* Ga3Ni5 (space group Pbam, no. 55): ML-r2SCAN D_calc 9.08 g/cm^3